Estimated by a model fitted to DFT

When Im-3m Fe(110) with a C2/m TiO(201) overlayer is calculated with surrogate r2SCAN+rVV10, the work of separation W_sep is 3.45 J/m2. We ran surrogate r2SCAN+rVV10 on Fm-3m NiO(100) with a Pnma SrNbO3(010) overlayer (remark: this method failed a lab check: work of separation) and found that its work of separation W_sep is 2.42 J/m2. We ran surrogate r2SCAN+rVV10 on P2_1/m HfS3(001) with a Fm-3m LaSb(100) overlayer (remark: this method failed a lab check: work of separation) and found that its work of separation W_sep is 0.51 J/m2. When Pnma SnS(100) with an Ibam Ti6Ge5(011) overlayer is calculated with surrogate r2SCAN+rVV10 (remark: this method failed a lab check: work of separation), the work of separation W_sep is 1.74 J/m2. We ran surrogate r2SCAN+rVV10 on Cmce Bi2TeO6(010) with a Fd-3m MgSc2S4(100) overlayer and found that its work of separation W_sep is 1.64 J/m2. We ran surrogate r2SCAN+rVV10 on R32 Ni3S2(01-12) with a Cmcm LaRh(010) overlayer and found that its work of separation W_sep is 2.53 J/m2. When P4/nmm PbBrF(001) with a P6_3/mmc MoSe2(0001) overlayer is calculated with surrogate r2SCAN+rVV10, the work of separation W_sep is 0.24 J/m2. When Fm-3m DyH2(110) on P4/nmm ZrSiS(001) is calculated with surrogate r2SCAN+rVV10, the work of separation W_sep is 1.17 J/m2. We ran surrogate r2SCAN+rVV10 on P63/mmc Ta2GaC(0001) on P-3m1 Ge2As2Te5(0001) (remark: this method failed a lab check: work of separation) and found that its work of separation W_sep is 2.11 J/m2. When Cmcm YGe(001) on Fm-3m Al(100) is calculated with surrogate r2SCAN+rVV10, the work of separation W_sep is 1.69 J/m2. We ran surrogate r2SCAN+rVV10 on VN(001) covered by Au(001) (remark: this method has passed no lab check, and failed one on pairs that react) and found that its work of separation W_sep is 1.6 J/m2. When P-42_1m BaS3(001) with a P2/c InNbO4(11-1) overlayer is calculated with surrogate r2SCAN+rVV10, the work of separation W_sep is 0.68 J/m2. We ran surrogate r2SCAN+rVV10 on Pnnm OsSb2(010) with a Fd-3m ZnCr2O4(111) overlayer and found that its work of separation W_sep is 1.19 J/m2. When P6_3/mmc Ti(0001) with a P2_12_12 Pd7Se4(010) overlayer is calculated with surrogate r2SCAN+rVV10, the work of separation W_sep is 4.04 J/m2. We ran surrogate r2SCAN+rVV10 on Fm-3m Pt(110) with a P4_2/mnm Ti2N(111) overlayer and found that its work of separation W_sep is 5.67 J/m2. We ran surrogate r2SCAN+rVV10 on Pnnm InS(100) with a Pm-3m LaMg(110) overlayer (remark: this method failed a lab check: work of separation) and found that its work of separation W_sep is 2.39 J/m2.